These calculated values have been blurred a little, so none is exact

compound	symmetry	system	functional	remark	result
zinc-blende GaAs	-	Ga replacing an As atom	approximate HSE06	-	position of the 0/-1 level above the VBM 0.53 eV
monoclinic Ga2O3	-	S on the O site beside Li at a Ga site	approximate HSE06	Li_Ga–S_O(+6) may not be converged; Li_Ga–S_O(+4) has rearranged away from the named sites	+6/+4 level, VBM-referenced 0.62 eV
rutile SnO2	-	Ga on Sn's site	approximate HSE06	-	transition level above valence band (0/-1) 0.84 eV
ZrSiO4	I41/amd	missing O atom	approximate HSE06	-	-1/-2 level relative to the VBM 6.5 eV
cubic Y2O3	-	1NN complex of a vacant Y site with one Si atom in place of a host Y atom	approximate HSE06	Si_Y–v_Y(+2) can rearrange into a lower defect; the host may rearrange around Si_Y–v_Y(+2); a lower state of Si_Y–v_Y(+2) may be missing; the host may rearrange around Si_Y–v_Y(+1)	position of the +2/+1 level above the VBM 0.61 eV
m-ZrO2	-	nearest-neighbor pair of an extra, interstitial O atom and Ti at a Zr site	approximate HSE06	-	0/-2 level, VBM-referenced 2.14 eV
Si-I	-	Ge_Si substitution paired with a C_i interstitial	approximate HSE06	-	ε(+1/0) − E_V 0.33 eV
InGaZnO4	P2/m	V_Ga defect as a nearest neighbour of W occupying one In site, an ordered alloy	approximate HSE06	W_In–v_Ga can rearrange into a lower defect	E(+2/+1) − E_VBM 0.96 eV
wurtzite ZnO	P63mc	nearest-neighbor pair of N in place of one O atom and a Ga atom occupying a Zn site	approximate HSE06	-	thermodynamic +1/0 level above the valence band 0.84 eV
rhombohedral LaAlO3	-	N on O's site next to a vacancy of Al	approximate HSE06	the host may rearrange around N_O–v_Al(+4)	E(+4/+2) − E_VBM 1.77 eV
monoclinic HfO2	-	complex of a S atom occupying an O site and a H atom at an interstitial site	approximate HSE06	a level of S_O–H_i may be missing	transition level for +3/+1 relative to the VBM 1.74 eV
2H-AlN	-	B atom occupying an Al site paired with a Zr_Al substitution	approximate HSE06	some electrons of B_Al–Zr_Al(-2) may be the host's own	(-1/-2) level measured from the valence band maximum 5.86 eV